Please note that all values here are machine-learned estimates of the indicated method's results, not actual calculations or measurements. Some random noise has been added.

For B at an interstitial site where RhGa (relaxed from COD 1540930) meets Si(001) (remark: an idealized interface), we find the ML-estimated r²SCAN segregation energy (final minus initial energy as the dopant leaves the semiconductor interior for the best interface site) to be -3.3 eV.
Applied to one C atom in an interstitial position where Sr (fcc) meets Ge(001) (remark: an idealized interface), ML-estimated r²SCAN gives the segregation energy (final minus initial energy as the dopant leaves the semiconductor interior for the best interface site) as about -3.0 eV.
For the segregation energy per dopant atom of Al substituting for Si at the interface of SiGe(110) with an overlayer of Mn5Ge3 (remark: an idealized interface), ML-estimated r²SCAN yields -0.7 eV.
If you need the dopant segregation energy (positive if the dopant prefers the semiconductor interior to every interface site) for Ga substituting for Si at an interface site in the a-ErLaO3/Si(001) stack (remark: an idealized interface; a learned potential made the glass), ML-estimated r²SCAN gives 0.04 eV.
ML-estimated r²SCAN interfacial segregation energy for the Sb-on-Si substitution where NbB (relaxed from COD 1511254) meets Si(001) (remark: an idealized interface): -0.79 eV.
At the ML-estimated r²SCAN level, the bulk-to-interface transfer energy (dopant energy at the best interface site minus that in the semiconductor) for an interstitial Ni atom at the junction of Ni2Ge (Co2Si type) and Si(110) (remark: an idealized interface) is -1.3 eV.
